This document contains no calculations or measurements, only machine-learned estimates of what each named method would give. Some random noise has been added.

With exchange and correlation described by ML-HSE06, the neutral complex binding energy for interstitial Ti adjacent to one Sc atom in an interstitial position in silicon is 1.1 eV.
The ML-r2SCAN prediction for the segregation energy (minimum dopant energy over interface sites minus its energy within the semiconductor) of the Sn-on-Si substitution at the buried interface of Nb (bcc)-covered SiGe(110) (remark: an idealized interface) is -0.53 eV.
In this work, the binding energy (drop in energy from two distant neutral defects to one neutral pair) for one F atom in an interstitial position and interstitial Ni side by side in SiGe at the ML-HSE06 level is 0.75 eV.
The ML-HSE06 data give the binding energy for a pair of adjacent defects in silicon comprising Fe at a site normally held by Si and the Ti_Si substitutional defect (remark: all defects neutral) as about 1.6 eV.
Using ML-HSE06, we find that the pair binding energy (neutral charge states, negative if unbound) for the first-neighbour pair formed by the Co_i defect and an extra Zn atom between lattice sites in rutile SnO2 is -0.3 eV.
For reference, the ML-HSE06 neutral complex binding energy for Sc at an interstitial site and a single Cu interstitial on neighbouring sites in SiGe, ordered as zinc blende (the real alloy is random) is 0.7 eV.
The ML-r2SCAN+rVV10 value of the work of adhesion (energy per area to part the interface into relaxed surfaces, leaving the impurity where the energy is lower) for AgMg(110) bonded to ScB2(10-11) (aluminium diboride structure) with 2.4e14 O atoms per square centimetre in between (remark: this method has passed no lab check, and failed one on pairs that react) is about 1.67 J/m².
In the case of the VSi2/Si(110) interface with an interstitial H atom (remark: an idealized interface), the segregation energy (final minus initial energy as the dopant leaves the semiconductor interior for the best interface site) from ML-r2SCAN is -1.1 eV.
If ML-HSE06 is used for the N_i defect and P occupying one Ti site in adjacent positions in the rutile TiO2 lattice, the resulting neutral-pair binding energy (positive when the pair is more stable than its separate neutral parts) is about 2.8 eV.
